In place of calculations or measurements, all entries below give a machine-learned model's estimate of what the named method would yield. Some random noise has been added.

The entry for the Se-on-Ge substitution immediately neighbouring substitutional P on the Ge site in SiGe, ordered as zinc blende (the real alloy is random) records the ML-HSE06 defect-pair binding energy (all species neutral, positive for attraction) as 0.6 eV.
The entry for the Nb_i defect placed at the Ir-on-Si(001) interface (remark: an idealized interface) records the ML-r2SCAN interfacial dopant segregation energy as -2.4 eV.
We consider Si on a host lattice site at the interface of Ge(111) with an overlayer of La5Si3 (remark: an idealized interface), for which the ML-r2SCAN best-site segregation energy (interface minus semiconductor interior) is 0.1 eV.
Property: relaxed separation energy per unit area; system: the Rh(001)/AlF3(10-10) (rhombohedral trifluoride structure) boundary decorated with P at 2.5 atoms per nm² (remark: this method failed a lab check: a work of adhesion's change between two substrates); ML-r2SCAN+rVV10 value: 0.41 J/m2.
Method: ML-r2SCAN; property: dopant segregation energy (positive if the dopant prefers the semiconductor interior to every interface site); structure: an interface between CuAl and Si(110) containing the As-on-Si substitution (remark: an idealized interface); value: about -1.19 eV.
For a system consisting of a complex of interstitial Pd and the Co interstitial at nearest-neighbour separation in LaAlO3 (R-3c), the ML-HSE06 association energy (energy released on pairing, with all species neutral) is 0.99 eV.
Within the ML-r2SCAN+rVV10 approximation, the relaxed separation work for Nb(110) on C49-type HfSi2(111) with C at an areal density of 2.6 nm^-2 where the two meet (remark: this method has passed no lab check, and failed one on pairs that react) takes the value about 3.46 J/m².
For reference, the ML-HSE06 binding energy for interstitial Cl and the Co_i defect on neighbouring sites in bulk hexagonal BN (remark: all defects neutral) is 3.8 eV.
